Estimated by a model fitted to DFT

ML-HSE06 predicts that the C_O-Li_i complex in ferroelectric orthorhombic HfO2 has an association energy for C_O(0) + Li_i(+1) → C_O–Li_i(+1) of 0.5 eV.